Surrogate-model predictions

With estimated r2SCAN+rVV10, we obtain for tetragonal CuGaSe₂(101) deposited on tetragonal ZnCN₂(110) a work of separation (WoS) of 1.1 J m⁻². With estimated r2SCAN+rVV10, we obtain for hexagonal TaSi₂(0001) deposited on hexagonal CaAgAs(101̄0) (remark: this method failed a lab check: work of separation) a work of separation (WoS) of 2.1 J m⁻². Calculations on cubic TiRe(100) deposited on monoclinic Zn₂V₂O₇(110) with estimated r2SCAN+rVV10 (remark: this method failed a lab check: work of separation) yield a work of separation (WoS) of 2.7 J m⁻². With estimated r2SCAN+rVV10, we obtain for cubic NdCd(111) deposited on cubic Si(100) (remark: this method failed a lab check: work of separation) a work of separation (WoS) of 2.7 J m⁻². With estimated r2SCAN+rVV10, we obtain for Fm-3m Pd(110) on Immm Sr2PdO3(001) (remark: this method failed a lab check: work of separation) a work of separation (WoS) of 1.6 J m⁻². With estimated r2SCAN+rVV10, we obtain for I4/mmm NbPd3(001) on I41/a BaWO4(001) (remark: this method failed a lab check: work of separation) a work of separation (WoS) of 1.9 J m⁻². With estimated r2SCAN+rVV10, we obtain for Fm-3m Cs2PtCl6(100) on P63mc CdSe(11-20) a work of separation (WoS) of 0.2 J m⁻². With estimated r2SCAN+rVV10, we obtain for cubic MgO(100) deposited on rhombohedral ScBO₃(101̄4) a work of separation (WoS) of 0.8 J m⁻².